Estimates for ideal, clean interfaces

Task: estimate the surrogate r2SCAN+rVV10 result for orthorhombic lanthanum indate (100) deposited on hexagonal praseodymium bromide (10-10).
Answer: interfacial work of separation 0.54 J m⁻²

Q: What does surrogate r2SCAN+rVV10 give for tetragonal titanium diantimonide (101) deposited on hexagonal InGaO3(10-12) (remark: this method failed a lab check: work of separation)?
A: The interfacial work of separation is 1.67 J m⁻².

Q: What does surrogate r2SCAN+rVV10 give for I4/mmm NbGa3(101) on Cmcm ZrSi2(001)?
A: The interfacial work of separation is 2.92 J m⁻².

Task: estimate the surrogate r2SCAN+rVV10 result for orthorhombic silicon diselenide (100) deposited on tetragonal BaCu2O2(100).
Answer: interfacial work of separation 0.41 J m⁻²

Q: What does surrogate r2SCAN+rVV10 give for β-Mo2N(101) deposited on bcc molybdenum(110)?
A: The interfacial work of separation is 5.22 J m⁻².

Q: What does surrogate r2SCAN+rVV10 give for orthorhombic iron monoboride (210) deposited on tetragonal dicobalt boride (101)?
A: The interfacial work of separation is 3.92 J m⁻².

Task: estimate the surrogate r2SCAN+rVV10 result for bcc sodium(110) deposited on cubic lanthanum nitride (100) (remark: this method failed a lab check: work of separation).
Answer: interfacial work of separation 0.41 J m⁻²

Task: estimate the surrogate r2SCAN+rVV10 result for vanadium(110) deposited on MgB-terminated magnesium diboride (10−14) (remark: this method has passed no lab check, and failed one on pairs that react).
Answer: interfacial work of separation 3.82 J m⁻²

Q: What does surrogate r2SCAN+rVV10 give for tetragonal Nb3B2(110) deposited on hexagonal Zr3Al3C5(0001)?
A: The interfacial work of separation is 3.69 J m⁻².

Task: estimate the surrogate r2SCAN+rVV10 result for tetragonal Hf5Te4(110) deposited on tetragonal VNi3(001).
Answer: interfacial work of separation 2.52 J m⁻²

Task: estimate the surrogate r2SCAN+rVV10 result for Fm-3m Ag(110) on I41/amd ThCl4(001) (remark: this method failed a lab check: work of separation).
Answer: interfacial work of separation 0.47 J m⁻²

Q: What does surrogate r2SCAN+rVV10 give for orthorhombic V6Si5(010) deposited on η′-Cu6Sn5(100)?
A: The interfacial work of separation is 2.84 J m⁻².

Q: What does surrogate r2SCAN+rVV10 give for rock-salt potassium fluoride (100) deposited on tetragonal NiSi3P4(100)?
A: The interfacial work of separation is 0.21 J m⁻².

Q: What does surrogate r2SCAN+rVV10 give for orthorhombic CaAg(010) deposited on cubic V3Sn(100)?
A: The interfacial work of separation is 1.96 J m⁻².

Task: estimate the surrogate r2SCAN+rVV10 result for cubic TiW(111) [bcc (111)] deposited on bcc molybdenum(110).
Answer: interfacial work of separation 4.81 J m⁻²

Q: What does surrogate r2SCAN+rVV10 give for orthorhombic magnesium tetraboride (101) deposited on cubic HfPdSn(100)?
A: The interfacial work of separation is 2.02 J m⁻².